crystal  symmetry  system  method  heat of solution ΔH_sol from the pure element [eV]
P (phosphorus)  Cmce  dilute B substitutional (BP)  ML-r²SCAN+rVV10  0.88